Predictions of a model fitted to DFT for real and hypothetical materials (not simulated directly)

Calculations on a GaSb/InxAl1−xAs (x = 0.5) heterostructure, (001) orientation, at the in-plane lattice constant of In0.125Al0.875Sb with ML-HSE06 + SOC (remark: this method failed a lab check) yield a ΔEc (second layer relative to the first layer) of -0.24 eV.
Calculations on In0.5Al0.5Sb/In0.5625Al0.4375Sb on In0.25Al0.75Sb(001) with ML-HSE06 + SOC (remark: this method failed a lab check) yield a ΔEc (second layer relative to the first layer) of -0.08 eV.
Calculations on a CdS1−xTex (x = 0.6875)/HgxCd1−xTe (x = 0.25) heterostructure, (001) orientation, at the in-plane lattice constant of Zn0.1875Mg0.8125Te with ML-HSE06 + SOC (remark: this method failed a lab check) yield a ΔEc (second layer relative to the first layer) of -0.02 eV.
With ML-HSE06 + SOC, we obtain for Al0.0625Ga0.9375As/GaP0.5625Sb0.4375 on InP(110) (remark: this method failed a lab check) a ΔEc (second layer relative to the first layer) of 0.47 eV.
With ML-HSE06 + SOC, we obtain for an InxGa1−xAs (x = 0.6875)/InAs1−xPx (x = 0.3125) heterostructure, (001) orientation, at the in-plane lattice constant of GaAs (remark: this method failed a lab check) a ΔEc (second layer relative to the first layer) of 0.06 eV.
Calculations on a Ge/In0.875Ga0.125As0.5Sb0.5 heterostructure, (001) orientation, at the in-plane lattice constant of Hg0.0625Zn0.9375Te with ML-HSE06 + SOC (remark: this method failed a lab check) yield a ΔEc (second layer relative to the first layer) of 0.16 eV.
With ML-HSE06 + SOC, we obtain for Si0.09375Ge0.90625/Si0.9375Ge0.0625 on Si0.5Ge0.5(001) (remark: this method failed a lab check) a ΔEc (second layer relative to the first layer) of -0.60 eV.
With ML-HSE06 + SOC, we obtain for a ZnS1−xTex (x = 0.0625)/GaAs1−xPx (x = 0.5) heterostructure, (001) orientation, at the in-plane lattice constant of Hg0.1875Zn0.8125S (remark: this method failed a lab check) a ΔEc (second layer relative to the first layer) of 0.13 eV.
With ML-HSE06 + SOC, we obtain for In0.6875Ga0.3125P/Al0.625Ga0.375As0.6875Sb0.3125 on GaAs(001) (remark: this method failed a lab check) a ΔEc (second layer relative to the first layer) of 0.29 eV.
With ML-HSE06 + SOC, we obtain for Si0.5Ge0.5/Si0.8125Ge0.1875 on Si(110) (remark: this method failed a lab check) a ΔEc (second layer relative to the first layer) of -0.07 eV.
With ML-HSE06 + SOC, we obtain for In0.375Ga0.625As0.8125Sb0.1875/Al0.6875Ga0.3125As0.3125Sb0.6875 on GaSb(001) (remark: this method failed a lab check) a ΔEc (second layer relative to the first layer) of 1.09 eV.
With ML-HSE06 + SOC, we obtain for an In0.8125Ga0.1875As0.875Sb0.125/ZnSe1−xTex (x = 0.625) heterostructure, (001) orientation, at the in-plane lattice constant of GaSb (remark: this method failed a lab check) a ΔEc (second layer relative to the first layer) of 1.11 eV.
Calculations on AlAs0.0625Sb0.9375/AlAs on GaSb(001) with ML-HSE06 + SOC (remark: this method failed a lab check) yield a ΔEc (second layer relative to the first layer) of -0.64 eV.
Calculations on an InAs/CdTe heterostructure, (110) orientation, at the in-plane lattice constant of Zn0.0625Cd0.9375Te with ML-HSE06 + SOC (remark: this method failed a lab check) yield a ΔEc (second layer relative to the first layer) of 1.37 eV.
With ML-HSE06 + SOC, we obtain for an In0.375Ga0.625As0.4375Sb0.5625/AlxGa1−xSb (x = 0.8125) heterostructure, (001) orientation, at the in-plane lattice constant of GaSb (remark: this method failed a lab check) a ΔEc (second layer relative to the first layer) of 0.95 eV.
With ML-HSE06 + SOC, we obtain for a ZnxCd1−xTe (x = 0.75)/In0.1875Al0.8125As0.1875Sb0.8125 heterostructure, (001) orientation, at the in-plane lattice constant of Hg0.6875Cd0.3125Se (remark: this method failed a lab check) a ΔEc (second layer relative to the first layer) of 0.09 eV.